Estimated by a model fitted to DFT

Within surrogate r²SCAN+rVV10, a cubic RbCl(110)/hexagonal BN(0001) junction is found to have a W_sep of 0.24 J m-2. an orthorhombic BaPbO3(121)/orthorhombic K2PtS2(011) junction was studied in surrogate r²SCAN+rVV10, where its W_sep equals 0.61 J m-2. Within surrogate r²SCAN+rVV10, an orthorhombic BiTi8O7(010)/monoclinic HfTe3(001) junction is found to have a W_sep of 1.25 J m-2. Within surrogate r²SCAN+rVV10, a rhombohedral Sb(01-15)/TaN(10-10) [P-6m2] junction is found to have a W_sep of 0.5 J m-2. Within surrogate r²SCAN+rVV10, R-3 La4Ti3O12(10-14) on Fm-3m RbF(100) is found to have a W_sep of 0.68 J m-2. a rhombohedral B(10-11)/rhombohedral Sb2Te3(0001) junction was studied in surrogate r²SCAN+rVV10, where its W_sep equals 1.81 J m-2. an orthorhombic FeP2(010)/orthorhombic AlInN2(010) [wurtzite (10-10)] junction was studied in surrogate r²SCAN+rVV10, where its W_sep equals 1.88 J m-2. Within surrogate r²SCAN+rVV10, a rhombohedral MgCN2(01-12)/rhombohedral AgScO2(11-20) junction is found to have a W_sep of 1.12 J m-2.